Rough figures, taken from calculations and perturbed at random

| Formula | Space group | Case | Method | Remark | Result |
|---|---|---|---|---|---|
| SnO | - | Ge_i^0, tetragonal | approximate r2SCAN | - | hopping barrier for long-range diffusion (within the (0 0 1) plane) 0.84 eV |
| Al2O3 | - | +1 state of interstitial Li, corundum | approximate r2SCAN | - | energy barrier for diffusion (excluding formation) (within the (0 0 1) plane) 2.61 eV |
| rhombohedral LaAlO3 | - | Cu in interstitial configuration in charge state +1 | approximate r2SCAN | - | migration barrier (in all three dimensions) 1.72 eV |
| HfO2 | P21/c | interstitial H, q = -1, monoclinic | approximate r2SCAN | The r2SCAN search in the smaller supercell gave a path whose top lies 0.5 eV above this path's highest saddle in that same cell | long-range migration barrier (within the (1 0 0) plane) 1.51 eV |
| Hf0.5Zr0.5O2 in hafnia's polar orthorhombic form, with Hf and Zr in alternate (001) planes | - | Zn_int with charge +2 | approximate HSE06 | - | migration enthalpy (along [1 0 0]) 1.51 eV |
| bixbyite Y2O3 | - | vacancy-assisted Hf on Y sites (with V_Y) in the -2 charge state | approximate HSE06 | - | migration energy (in all three dimensions) 3.62 eV |
| ZnTe | F-43m | vacancy-assisted Se on Te sites (with V_Te) in charge state 0, zinc-blende | approximate r2SCAN | - | diffusion barrier (in all three dimensions) 2.21 eV |
| BAs | F-43m | Mo atom at an interstitial site in charge state 0, zinc-blende | approximate r2SCAN | In r2SCAN the search met a form with two or more host atoms on other elements' sites, 2.7 eV under the path's top | diffusion barrier (in all three dimensions) 3.49 eV |
| Si | Fd-3m | H interstitial, q = +1, diamond-cubic | approximate r2SCAN | - | migration enthalpy (in all three dimensions) 0.43 eV |
| MoS2 | - | 0 state of the interstitial Pd atom, bulk 2H | approximate HSE06 | - | activation energy for migration (within the (0 0 1) plane) 0.22 eV |
| zinc-blende ZnS | - | -1 state of Sb_int | approximate HSE06 | In r2SCAN a form with the displaced host atom further from the guest, or the host further rearranged, lies up to 0.2 eV below the lowest compact form | rate-limiting migration barrier (in all three dimensions) 0.07 eV |
| YOF | R-3m | migration of interstitial Mg, rhombohedral, charge +2 | approximate r2SCAN | The lowest form's or the saddle's largest moves, in the smaller cell and then in HSE06, add up to over 0.8 Å, so HSE06's value is less sure | activation energy for migration (in all three dimensions) 3.57 eV |